Predictions of a model fitted to DFT

| formula | method | VBO (ScBO3 relative to ZrO2) [eV] |
|---|---|---|
| ScBO3(10-11) on tetragonal ZrO2(100), fit 3 | ML-r2SCAN+rVV10 with HSE06 band edges | -0.22 |